compound; space group; theory; widest phonon gap [cm-1]
tetragonal silver metaborate; I-42d; ML-r2SCAN; 38